* trigonal Hg₃SnTe₂F₆ in P-3m1: ML-HSE06 predicted band gap 3.57 eV
* tetragonal LaSiGe in I4₁md: ML-HSE06 predicted band gap 0.00 eV
* LaAlTh2O4 in P4/mmm: ML-HSE06 predicted band gap 0.00 eV
* triclinic B₁₀H₂₄AlO₃ in P-1: ML-HSE06 predicted band gap 5.98 eV
* orthorhombic Ru₂ReGa₆ in C222: ML-HSE06 predicted band gap 0.28 eV
* monoclinic Hg₃V₂O₆ in P2₁/c: an ML model of an optimally tuned hybrid with spin-orbit coupling predicted band gap 2.55 eV
* monoclinic Rb₂SrPbSF₁₂ in Pc: ML-HSE06 predicted band gap 5.73 eV
* trigonal La₃Sn₆Te₅Se₂ in P-3m1: ML-HSE06 predicted band gap 0.00 eV
* tetragonal Sr₃Sc₂O₅Se in P4/mmm: ML-GW (G0W0@r2SCAN) predicted band gap 4.72 eV
* monoclinic Rb₂TeSeO₇ in Cm: ML-HSE06 predicted band gap 4.08 eV
* rhombohedral Pd₃Au₃Ga in R-3m: ML-HSE06 predicted band gap 0.00 eV
* monoclinic Ti₃SeS₃ in P2₁/m: ML-HSE06 predicted band gap 0.00 eV